Properties predicted by machine learning for materials that may not exist (not first-principles results):

Crystal & Functional & Remark & Estimated Tauc gap [eV] \\
\hline
melt-quenched amorphous S-Te-La (20 at.% Te and 12 at.% La, balance S) & ML-r2SCAN with HSE06's shift & a learned potential made the glass; this method failed a lab check & 1.31 \\